Estimates, from a fitted model

Columns: ML-estimated Debye temperature θ_D [K]; ML-estimated melting point T_m [kelvins]
Bi₁.₉₉Si₀.₀₁Rh₃.₅S₂, 197, 1245
MgPdTb₄, 186, 1132
Fe₃AlN, 583, 1573
Ba₀.₈₅Ir₃.₆Rh₀.₄As₁₂, 309, 1612
Tb₂K₂SbAsS₅, 217, 1209
BiBe, 217, 889
FeTiSb, 347, 1583
TiBSn, 458, 1865
InFe₂Zr, 349, 1611
AgSrN [P6₃/mmc], 275, 1291
Mo₂Ir₂Ta, 331, 2418
Cu₃AlAs₂Se₆, 229, 887
IrAlLa, 224, 1674
Cr₁.₂₁Se₁.₉Te₀.₁, 272, 1395
CuTeIrO, 182, 1275
LiEuAs₀.₉₅P₀.₀₅S₃, 255, 1040
Y₀.₀₈Ga₁.₉₂O₃ [C2/m], 557, 1967
CeGeBr, 203, 1408
ZnRbCl₃, 174, 596
OsVGe, 330, 1734
Al₂Be₃Ge₆O₁₈, 602, 1805
ScAsRh, 294, 1856
YFe6P6, 611, 1599
GaCuAs₂Se₆, 194, 771